Estimates, from a fitted model

Columns: ML-estimated Debye temperature [K]; ML-estimated formation enthalpy [eV/atom]; ML-estimated room-temperature thermal conductivity [W m⁻¹ K⁻¹]
HfCoSi4 is 510, -0.52, 22.2
Rb0.8Tl0.2I is 100, -1.46, 0.59
TaTiVH5N10 is 360, -0.42, 2.55
HfGe2F8 is 240, -2.94, 1.06
BaGeAu is 190, -0.69, 3.77
B4Ge is 890, -0.03, 36.9
BaTiSb2Ir2 is 220, -0.76, 4.00
Ag(FeSe)2 is 210, -0.26, 1.56
Ga2Sb (P63/mmc) is 200, -0.07, 30.0
Al1.4In0.6S3 is 300, -1.18, 1.39
TiRh4Sm is 310, -0.64, 15.9
SrMg1.1Ga0.9 is 260, -0.31, 14.8
Cu5N3 is 320, 0.35, 7.9
YInPt2 is 220, -0.92, 22.5
CrSeBr (Pmmn) is 210, -0.87, 4.21
CeBi2Ru2 is 190, -0.37, 3.91
SiNiO3 (Pnma) is 690, -2.37, 6.9
VIn2 is 260, -0.02, 3.37
MoMn is 400, -0.03, 20.1
Co0.087Dy2Ni0.783Si2.95 is 410, -0.85, 11.4
CuIr2Te3.6S0.4 is 160, -0.28, 3.07
BaLaCoO4 is 360, -2.73, 2.18
CuSb2Te4 (Fd-3m) is 150, -0.14, 3.52
Ba5Al3.68Ga0.32Bi5 is 170, -0.70, 0.96
HC5Te3IO is 150, 0.26, 1.90
PrCoC2 is 450, -0.33, 6.0
PrN3O9 is 280, -1.01, 1.57
SrRuPd2 is 220, -0.26, 20.9
Co2Mo4S is 370, -0.18, 5.2
SrY2NiAs2O10 is 440, -2.62, 2.40
Nb0.4Ta0.6 is 250, -0.05, 49.5
CoAsTe4 is 200, -0.16, 1.48